ML estimates for possibly hypothetical materials

[ML-r2SCAN+rVV10 with HSE06 band edges] 1L SnSe₂/Ti(0001) interface (remark: this method failed a lab check): Φ_Bn = 0.66 eV
[ML-r2SCAN+U] CaV2O6 (space group R3m) (remark: without LO-TO splitting): ω_max(Γ) = 968 cm⁻¹
[an ML model of the study of adsorption in HSE06+D4 (starting from r2SCAN's structures)] chalcopyrite BeSnP₂, (112) face: ΔE_ads(CO) at the HSE06-D4 level = -0.93 eV
[ML-r2SCAN+rVV10 with HSE06 band edges] tetragonal HgCdTe₂(100) [zincblende (110)] covered by cubic IrP₃(110): valence band offset ΔE_v (positive if lower in the substrate) = 1.04 eV